Estimates, from a fitted model

For each compound: ML-estimated Debye temperature Θ_D [kelvins]; ML-estimated volume per atom [Å³ per atom]; ML-estimated room-temperature thermal conductivity [W/(m K)]; ML-estimated formation enthalpy [eV/atom]
Ni13S: 428 11.08 42.7 -0.06
N8Ni3V7: 631 9.42 11.1 -0.87
Ni2Sn [Fd-3m]: 301 13.50 28.6 -0.22
VFe0.9Sb0.99As0.01: 340 16.33 11.2 -0.23
Mo5SbSi2: 439 15.24 16.2 -0.28
MoS1.1Se0.9: 283 18.72 36.4 -0.90
TeAl2V: 320 18.68 5.9 -0.33
CoFe3C: 406 10.23 13.0 0.01